# Surrogate-model predictions for possibly hypothetical materials (not first-principles results)

We ran ML-r2SCAN on MoB/Si (111), with La segregated at the interface and found that its γ_int is 0.98 J/m².
When an isolated Ba impurity in Pd [Fm-3m, #225] is calculated with ML-r2SCAN, the enthalpy of dissolution of the solute from its elemental form is 0.56 eV.
When the (201) surface of Y4Te3O [Cmmm, #65] is calculated with an ML model of the study of adsorption in HSE06 (starting from r²SCAN's structures), the DFT-HSE06 adsorption energy of atomic oxygen is -2.16 eV.
We ran ML-r²SCAN+rVV10 on Ba3MgGa [Cmcm, #63] and found that its shear modulus G is 10.6 GPa.